Within ML-DFT-r2SCAN, Mg10Mn3Al2Ga2Pd3 in P4/mmm is found to have an interband ε2 (2 eV) of 18.5.
Within ML-DFT-r2SCAN, Sr5Rh in Pmma, orthorhombic is found to have an interband ε2 (2 eV) of 8.4.
Ca7YbAlCu7Pd8 in P-6m2 was studied in ML-DFT-r2SCAN, where its interband ε2 (2 eV) equals 11.0.
Within ML-DFT-r2SCAN, Ca3Ni4Si4 in Immm, orthorhombic is found to have an interband ε2 (2 eV) of 11.7.
Within ML-DFT-r2SCAN, MgPd3Au3 in P6_3/m, hexagonal is found to have an interband ε2 (2 eV) of 15.7.
U3In6Si6Ag16Pt6 in Imm2, orthorhombic was studied in ML-DFT-r2SCAN, where its interband ε2 (2 eV) equals 19.9.
Within ML-DFT-r2SCAN, Nb2Ni9Sc in P4/mmm, tetragonal is found to have an interband ε2 (2 eV) of 42.1.
LaDyMg2Ge8Pt4 in P-4m2, tetragonal was studied in ML-DFT-r2SCAN, where its interband ε2 (2 eV) equals 18.7.
MgAg8In2 in C2/m, monoclinic was studied in ML-DFT-r2SCAN, where its interband ε2 (2 eV) equals 11.3.
Mg3RhAg in Pmmm, orthorhombic was studied in ML-DFT-r2SCAN, where its interband ε2 (2 eV) equals 10.2.
Within ML-DFT-r2SCAN, NbPd2Ag in P4/mmm, tetragonal is found to have an interband ε2 (2 eV) of 17.7.
Zr5CuSb3 in P6_3/mcm, hexagonal was studied in ML-DFT-r2SCAN, where its interband ε2 (2 eV) equals 18.3.
Ca2TiMn4Cu4Sn4 in P4/nmm, tetragonal was studied in ML-DFT-r2SCAN, where its interband ε2 (2 eV) equals 18.7.
Within ML-DFT-r2SCAN, Pd2CuAu3As4 in P-4m2, tetragonal is found to have an interband ε2 (2 eV) of 15.1.
Within ML-DFT-r2SCAN, IrOsP in Pnma, orthorhombic is found to have an interband ε2 (2 eV) of 24.9.
Li8Cu6AgPPt6 in Immm, orthorhombic was studied in ML-DFT-r2SCAN, where its interband ε2 (2 eV) equals 16.2.
Within ML-DFT-r2SCAN, Y8Al9Tl15Zn5Ga3 in P-4m2, tetragonal is found to have an interband ε2 (2 eV) of 29.4.
TaNb14Fe in P4/mmm, tetragonal was studied in ML-DFT-r2SCAN, where its interband ε2 (2 eV) equals 21.5.
Within ML-DFT-r2SCAN, Y2BiN2O in P4mm, tetragonal is found to have an interband ε2 (2 eV) of 1.03.
Within ML-DFT-r2SCAN, Ni2Sb3As in Pm is found to have an interband ε2 (2 eV) of 34.0.
Within ML-DFT-r2SCAN, La2GaFe2CoAu3 in Fmmm, orthorhombic is found to have an interband ε2 (2 eV) of 19.1.
CaLa4MgAl5Sn4 in R-3m, rhombohedral was studied in ML-DFT-r2SCAN, where its interband ε2 (2 eV) equals 23.8.
NiPdTe in Pnma, orthorhombic was studied in ML-r2SCAN+rVV10, where its interband ε2 (2 eV) equals 14.8.
Mg4Co9Al13 in P-6m2 was studied in ML-DFT-r2SCAN, where its interband ε2 (2 eV) equals 17.7.